A fitted model's guesses for known or invented materials (not calculations).

Crystal & Space group & Method & Electron effective mass [m_e] \\
\hline
SnTaNbO6 & Cm & ML-r2SCAN & 1.7 \\